Estimates for ideal, clean interfaces

## Ba$_{3}$Nb$_{2}$O$_{8}$ (01$\bar{1}$2) covered by CaH$_{2}$ (011)
ML-r2SCAN+rVV10 results
work of separation per unit area: 0.98 J/m²

## BaSe (100) covered by SrS (100)
ML-r2SCAN+rVV10 results
work of separation per unit area: 0.36 J/m²

## As$_{2}$S$_{3}$ (010) covered by PdAs$_{2}$ (110)
ML-r2SCAN+rVV10 results
remark: this method failed a lab check: work of separation
work of separation per unit area: 0.49 J/m²

## YbHg (111) covered by Ta$_{2}$Si (112)
ML-r2SCAN+rVV10 results
work of separation per unit area: 2.49 J/m²

## I4/mmm WSi2(001) on I-42d SiO2(100)
ML-r2SCAN+rVV10 results
remark: this method failed a lab check: work of separation
work of separation per unit area: 2.31 J/m²

## Ti (0001) on top of Zr-terminated ZrB$_{2}$ (0001) (aluminium diboride type)
ML-r2SCAN+rVV10 results
remark: this method has passed no lab check, and failed one on pairs that react
interface separation energy: 4.26 J/m²

## BaSnO$_{3}$ (100) covered by Mo$_{2}$B (211)
ML-r2SCAN+rVV10 results
remark: this method failed a lab check: work of separation
work of separation per unit area: 2.54 J/m²

## SrP (10$\bar{1}$0) covered by Y$_{2}$C$_{3}$ (110)
ML-r2SCAN+rVV10 results
remark: this method failed a lab check: work of separation
work of separation per unit area: 1.72 J/m²

## TiAl (001) covered by TiTe$_{2}$ (0001)
ML-r2SCAN+rVV10 results
work of separation per unit area: 2.26 J/m²

## Ca$_{2}$Ge (100) covered by LiTl (110)
ML-r2SCAN+rVV10 results
remark: this method failed a lab check: work of separation
work of separation per unit area: 0.86 J/m²

## SmRh (110) covered by Be (0001)
ML-r2SCAN+rVV10 results
work of separation per unit area: 2.85 J/m²

## AlP (111)A covered by MgTe (10$\bar{1}$0)
ML-r2SCAN+rVV10 results
work of separation per unit area: 0.63 J/m²

## Im-3m Nb(100) on Pm-3m BaSnO3(110)
ML-r2SCAN+rVV10 results
remark: this method failed a lab check: work of separation
work of separation per unit area: 3.26 J/m²

## MgWO$_{4}$ (010) covered by NbAs (001)
ML-r2SCAN+rVV10 results
remark: this method failed a lab check: work of separation
work of separation per unit area: 2.38 J/m²

## Tc (0001) covered by MoGe$_{2}$ (001)
ML-r2SCAN+rVV10 results
work of separation per unit area: 3.92 J/m²

## Fe$_{3}$Al$_{2}$Si$_{4}$ (001) covered by α-W (110)
ML-r2SCAN+rVV10 results
work of separation per unit area: 4.38 J/m²

## Fm-3m Co(110) on P4/mmm TiAlN2(110) [rock salt (100)]
ML-r2SCAN+rVV10 results
work of separation per unit area: 2.58 J/m²

## WP$_{2}$ (010) covered by Ti$_{5}$Si$_{3}$ (10$\bar{1}$0)
ML-r2SCAN+rVV10 results
work of separation per unit area: 3.34 J/m²

## I4/mcm Ta5Si3(110) on Immm LiC(011)
ML-r2SCAN+rVV10 results
remark: this method failed a lab check: work of separation
work of separation per unit area: 2.07 J/m²

## NdGaO$_{3}$ (110) covered by PrCd (111)
ML-r2SCAN+rVV10 results
remark: this method failed a lab check: work of separation
work of separation per unit area: 1.99 J/m²

## Ba$_{2}$NF (10$\bar{1}$4) covered by WB$_{2}$ (0001)
ML-r2SCAN+rVV10 results
remark: this method failed a lab check: work of separation
work of separation per unit area: 2 J/m²

## Ti(0001) on Nb2O5(100) (B-type pentoxide structure)
ML-r2SCAN+rVV10 results
remark: this method failed a lab check: a work of adhesion's change between two substrates
interface separation energy: 4.3 J/m²

## La$_{3}$TaO$_{7}$ (001) covered by SrPd$_{2}$ (110)
ML-r2SCAN+rVV10 results
remark: this method failed a lab check: work of separation
work of separation per unit area: 1.36 J/m²

## SrNbO$_{3}$ (101) covered by SrRuO$_{3}$ (010)
ML-r2SCAN+rVV10 results
work of separation per unit area: 4.11 J/m²